film of monoclinic BiSe2 (10-1) on cubic CsPbF3 (100)
functional: ML-r2SCAN+rVV10 with HSE06 band edges
band offset VBM(BiSe2) − VBM(CsPbF3): -0.09 eV

film of anti-K2NiF4-type Ca4P2O (001) on hexagonal MoTe2 (0001)
functional: ML-r2SCAN+rVV10 with HSE06 band edges
band offset VBM(Ca4P2O) − VBM(MoTe2): 0.49 eV

film of PuBr3-type DyCl3 (001) on cubic C (110)
functional: ML-r2SCAN+rVV10 with HSE06 band edges
remark: 4f levels left out
band offset VBM(DyCl3) − VBM(C): -1.54 eV

P63/mmc GaS(0001) on Fm-3m Mg2Ge(111)
functional: ML-r2SCAN+rVV10 with HSE06 band edges
band offset VBM(GaS) − VBM(Mg2Ge): -2.16 eV

film of tetragonal MgF2 (100) on antifluorite Na2O (110)
functional: ML-r2SCAN+rVV10 with HSE06 band edges
band offset VBM(MgF2) − VBM(Na2O): -4.36 eV

film of α-CaF2 (111) on trigonal GeO2 (01-11), lattice match 2
functional: ML-r2SCAN+rVV10 with HSE06 band edges
band offset VBM(CaF2) − VBM(GeO2): -0.91 eV

Pnma SrY2O4(001) on P63/m Si3N4(0001), fit 2
functional: ML-r2SCAN+rVV10 with HSE06 band edges
band offset VBM(SrY2O4) − VBM(Si3N4): -2.07 eV

film of tetragonal Ba2TiSi2O8 (100) on Au2Pd2O5 (110) (P4_2/m)
functional: ML-r2SCAN+rVV10 with HSE06 band edges
band offset VBM(Ba2TiSi2O8) − VBM(Au2Pd2O5): -2.28 eV

film of hexagonal BN (0001) on cubic BaF2 (111), lattice match 2
functional: ML-r2SCAN+rVV10 with HSE06 band edges
band offset VBM(BN) − VBM(BaF2): 2.51 eV

Fm-3m RbCl(110) on F-43m YPtSb(110)
functional: ML-r2SCAN+rVV10 with HSE06 band edges
band offset VBM(RbCl) − VBM(YPtSb): -5.42 eV

F-43m ZnTe(111)B on P63mc CdS(11-20)
functional: ML-r2SCAN+rVV10 with HSE06 band edges
band offset VBM(ZnTe) − VBM(CdS): 1.13 eV

film of rhombohedral MoS2 (0001) on orthorhombic Sr3Sn2O7 (100)
functional: ML-r2SCAN+rVV10 with HSE06 band edges
band offset VBM(MoS2) − VBM(Sr3Sn2O7): 0.28 eV

film of monoclinic HfS3 (001) on orthorhombic BaAu2P4 (001)
functional: ML-r2SCAN+rVV10 with HSE06 band edges
band offset VBM(HfS3) − VBM(BaAu2P4): -1.27 eV

film of tetragonal BaSe3 (100) on orthorhombic Cd2GeAs4 (001)
functional: ML-r2SCAN+rVV10 with HSE06 band edges
band offset VBM(BaSe3) − VBM(Cd2GeAs4): -0.92 eV

film of NaCl-type NaI (100) on tetragonal SrS2 (112), lattice match 2
functional: ML-r2SCAN+rVV10 with HSE06 band edges
band offset VBM(NaI) − VBM(SrS2): -1.76 eV

film of tetragonal InGaP2 (112) [zincblende (110)] on cubic BaSnO3 (100)
functional: ML-r2SCAN+rVV10 with HSE06 band edges
band offset VBM(InGaP2) − VBM(BaSnO3): 2.10 eV